Estimates for ideal, clean interfaces

I4/mcm Ir3Si(001) on Pm-3m CuAu3(100)
functional: estimated r2SCAN+rVV10
work of separation W_sep: 3.74 J/m2

film of cubic ruthenium aluminide (111) on cubic SrTl(110)
functional: estimated r2SCAN+rVV10
work of separation W_sep: 2.64 J/m2

film of trigonal nickel ditelluride (0001) on cubic rhodium silicide (111)
functional: estimated r2SCAN+rVV10
work of separation W_sep: 2.06 J/m2

film of bcc tungsten(110) on rhombohedral zinc metatitanate (0001)
functional: estimated r2SCAN+rVV10
remark: this method failed a lab check: work of separation
work of separation W_sep: 1.66 J/m2

film of orthorhombic silver copper sulfide (100) on tin selenide (100) (Pnma)
functional: estimated r2SCAN+rVV10
work of separation W_sep: 0.32 J/m2

film of tetragonal CoPt(100) on trigonal tantalum hemicarbide (10-10)
functional: estimated r2SCAN+rVV10
work of separation W_sep: 5.41 J/m2

film of rhombohedral PtTe(0001) on CaCu5-type ThIr5(0001)
functional: estimated r2SCAN+rVV10
work of separation W_sep: 2.3 J/m2

tantalum hemicarbide (01−12) (anti-CdI2 structure) covered by gallium(010)
functional: estimated r2SCAN+rVV10
remark: this method has passed no lab check, and failed one on pairs that react
work of separation W_sep: 3.48 J/m2

film of orthorhombic silicon disulfide (010) on cubic Mg3NF3(100)
functional: estimated r2SCAN+rVV10
work of separation W_sep: 0.27 J/m2

film of orthorhombic TaVO5(100) on rhombohedral indium monoselenide (0001)
functional: estimated r2SCAN+rVV10
work of separation W_sep: 0.15 J/m2

film of cubic barium oxide (100) on rhombohedral SmSI(0001)
functional: estimated r2SCAN+rVV10
work of separation W_sep: 0.33 J/m2

Fm-3m Al(111) on R-3c AlF3(01-12)
functional: estimated r2SCAN+rVV10
remark: this method failed a lab check: work of separation
work of separation W_sep: 0.34 J/m2

film of bcc tungsten(100) on triclinic calcium pyrovanadate (101)
functional: estimated r2SCAN+rVV10
remark: this method failed a lab check: work of separation
work of separation W_sep: 2.09 J/m2

film of hexagonal PtSn(10-11) on cubic ZrIr3(100)
functional: estimated r2SCAN+rVV10
work of separation W_sep: 3.61 J/m2

Fm-3m PbSe(100) on I-42m Ag2BaGeS4(001)
functional: estimated r2SCAN+rVV10
work of separation W_sep: 0.39 J/m2

film of C15 YPt2(110) on cubic bismuth stannate (110)
functional: estimated r2SCAN+rVV10
remark: this method failed a lab check: work of separation
work of separation W_sep: 2.12 J/m2